formula  space group  theory  remark  estimated band gap [eV]
beryllium scandium titanium oxide (BeSc2TiO6)  No. 62  ML-hybrid DFT (HSE06)  -  5.10
tin selenide (Sn2Se3)  No. 162  ML-hybrid DFT (HSE06)  -  0.00
barium manganese phosphide (BaMn2P2)  No. 139  ML-hybrid DFT (HSE06)  -  0.99
strontium neodymium vanadium sulfide (SrNd2V2S9)  No. 15  ML-hybrid DFT (HSE06)  4f levels left out  2.20
SbSiSe  No. 12  ML-hybrid DFT (HSE06)  -  0.90
Sr4Ac2NbSbO12  No. 40  ML-hybrid DFT (HSE06)  -  4.66
Mn12CoH30C10N6  No. 15  ML-hybrid DFT (HSE06)  -  1.79
Na3Ca2SrBiSb2  Amm2  ML-hybrid DFT (HSE06)  -  1.39